Note: every value here is a machine-learned estimate of the named method's result; none was calculated or measured. Some random noise has been added.

For the segregation energy (dopant energy at the best interface site minus that inside the semiconductor) of the Al-on-Si substitution placed at the Cd-on-Si(111) interface (remark: an idealized interface), ML-estimated r2SCAN meta-GGA yields -0.8 eV.
Result for Cd(0001) bonded to LiTaO₃(112̄0) with 9.8 atoms of Cl per square nanometre in between (remark: this method failed a lab check: a work of adhesion's change between two substrates), ML-estimated r²SCAN+rVV10 level, film-substrate work of separation (including relaxation, with the impurity remaining on the surface where it is more stable): 0.9 J m⁻².
The predicted neutral-interstitial binding energy for a vacancy whose nearest neighbours include two Mg in diamond-cubic Ge with vanadium at an interstitial site attached, using ML-estimated HSE06 hybrid DFT, is about 2.38 eV.
Based on ML-estimated r2SCAN meta-GGA, the relaxed separation energy per unit area for the Re(0001)/Pb-terminated PbTiO₃(100) interface after the addition of Al impurities at 1.4e15 cm⁻² (remark: not checked against measurements) is estimated at 1.2 J m⁻².
The ML-estimated HSE06 hybrid DFT result for the E_bind (neutral defects, positive means attraction) of the Cr_i-Li_Ce associate in fluorite CeO2 is about 5.17 eV.
Applied to Bi(0001)/LaB₆(111) with Cl at a coverage of 1.71 ML between film and substrate (remark: not checked against measurements), ML-estimated r2SCAN meta-GGA gives the separation energy per unit area (after relaxation, impurity kept on the side that minimizes the energy) as 0.2 J m⁻².
For Bi on Si's site next to Ti on Hf's site in HfSiO4 (I41/amd), the pair binding energy (> 0 is attractive) for neutral pair from neutral constituents at the ML-estimated HSE06 hybrid DFT level of theory is 1.48 eV.
ML-estimated HSE06 hybrid DFT binding energy (positive if they attract) (between neutral defects) for an interstitial Mn atom neighboring an In substitutional on Si in disilicon dinitride oxide (Cmc21, #36): 5.3 eV.
Question: For Ruᵢ-H_Ge in zinc-blende SiGe (modeled as an ordered alloy), what is the complex binding energy (neutral defects, energy cost of separating the pair) in ML-estimated HSE06 hybrid DFT? Answer: 3.1 eV.
